Machine-learning estimates for possibly hypothetical materials (not calculations).

With ML-r2SCAN meta-GGA, we obtain for tetragonal Sc2SeO6 [No. 136] (remark: without LO-TO splitting) a highest optical phonon frequency at Γ of 788 cm⁻¹.

Calculations on the (151) orthorhombic LaPt2Cu2Al surface [No. 65] with ML-r2SCAN meta-GGA yield an energy of fluorine adsorption with the regularized-restored SCAN (r²SCAN) functional of -2.3 eV.

Calculations on Sc(i) in lutetium aluminum garnet (Lu3Al5O12) with an ML model of the study of a defect (r2SCAN, against HSE06's band edges) (remark: further charges may be stable) yield a mid-gap defect formation energy in the most favourable chemical-potential limit of 2.3 eV.

With ML-r2SCANh, we obtain for monoclinic Mg3TaO5 [No. 11] (remark: without LO-TO splitting) a highest optical phonon frequency at Γ of 762 cm⁻¹.

With an ML model of a dielectric-dependent hybrid with spin–orbit coupling, we obtain for the PbTiO3/Na0.5K0.5TaO3 heterojunction, pseudomorphic on LSAT(001) (remark: this method failed a lab check) a valence-band edge of PbTiO3 above that of K0.5Na0.5TaO3 of 1.5 eV.

With ML-r2SCAN meta-GGA, we obtain for amorphous Fe53B25Ti22 (remark: a learned potential made the glass) a formation energy per atom (E_form) of -0.1 eV atom⁻¹.

Calculations on a-ZrO2 with an AuCa overlayer with ML-r2SCAN meta-GGA (remark: a learned potential made the glass) yield an unrelaxed work of separation of 2.5 J/m2.

Calculations on orthorhombic VNi6Zn5 [No. 65] with ML-r2SCAN meta-GGA yield a formation energy of -0.2 eV atom⁻¹.

Calculations on trigonal Ti3Ni4Pt2W24 [No. 164] with ML-r2SCAN meta-GGA yield a predicted bandgap energy of 0.0 eV.

Calculations on the Ti-terminated tetragonal perovskite-type PbTiO3(100)–Sc(0001) interface with ML-r2SCAN+rVV10 (remark: this method failed a lab check) yield a work of separation of 3.2 J/m2.

With ML-r2SCAN+rVV10 with HSE06 band edges, we obtain for 1L-α-In2Se3 (tetrahedral In down) in contact with Zn(0001) (remark: this method failed a lab check) a φ_Bn of 0.2 eV.

With ML-RPBE, we obtain for the (100) surface of InTi3N4 [I4/mmm] a H adsorption energy (RPBE) of -0.2 eV.